Predictions of a model fitted to DFT for known or invented materials (not simulated directly):

## Am7Ta7Ti14N7O26 (Cm)
ML-r2SCAN+U results
vibrational free energy at 298 K: 34 meV per atom

## rhombohedral PmBiSe₂ (R3̄m)
ML-r2SCAN+rVV10 results
remark: 4f moments left out
total magnetic moment per atom: 0.00 μ_B/atom